1. barium gallium niobium oxide Ba4GaNbO8 (space group P2_1/c): ML-r²SCAN volume 16.8 Å3/atom